A fitted model's guesses for real and hypothetical materials:

## tetragonal O$_{8}$TiUY$_{2}$ [#82]
ML-DFT-r2SCAN results
static ε$_{r}$: 21.3